Surrogate-model predictions

| Compound | Space group | System | Functional | Result |
|---|---|---|---|---|
| c-Si | - | interstitial Cl adjacent to Ga at a site normally held by Si | estimated HSE06 | neutral binding energy 1.84 eV |
| wurtzite AlN | - | Fe on Al's site next to Mn on Al's site | ML-HSE06 | fixed-charge binding energy (q = -1) 0.29 eV |
| monoclinic HfO2 | P21/c | F occupying one O site paired with Te occupying one O site at nearest-neighbour distance | ML-predicted HSE06 | reaction energy gain for F_O(+1) + Te_O(+4) → F_O–Te_O(+5) -0.42 eV |
| low quartz (SiO2) | - | one Sc atom in place of a host Si atom adjacent to As substituting for Si | estimated HSE06 | pair binding energy (As_Si(+1) + Sc_Si(0) → As_Si–Sc_Si(+1)) 0.58 eV |